NaGe₃P₃ (R3̄c) by ML-HSE06 hybrid DFT → electronic contribution to the dielectric constant 8.9